Values estimated by a neural network for materials that may not exist (not simulated directly).

ML-r2SCAN+rVV10 predicts that a (010)-oriented surface of Pd₅Cu₂Y₆S₉ (No. 65) has a γ_surf of 0.81 J/m^2.

ML-HSE06 gives MnF2 (R-3m) an ε∞ of 2.29.